Calculated results with some random noise added

Within approximate HSE06, Sb at a Si site beside an As atom occupying a Si site in diamond cubic Si is found to have a +1/0 charge-state transition energy above the VBM of 1.01 eV.

A single B atom replacing C directly beside one Al atom in place of a host Si atom in 3C-SiC was studied in approximate HSE06, where its transition level above valence band (0/-1) equals 0.93 eV.

Na at an interstitial site and the Mg_Si substitutional defect side by side in α-quartz SiO2 was studied in approximate HSE06, where its transition level above valence band (0/-1) equals 1.74 eV.

The P_Si-Sb_Si complex in zinc-blende SiGe in F-43m (an ordered alloy) was studied in approximate HSE06 (remark: at or just beyond a band edge in HSE06), where its position of the +1/0 level above the VBM equals 1.32 eV.

Within approximate HSE06, nitrogen in place of one oxygen atom paired with a H_i interstitial in rhombohedral LaAlO3 in R-3c is found to have a transition level above valence band (0/-2) of 5.6 eV.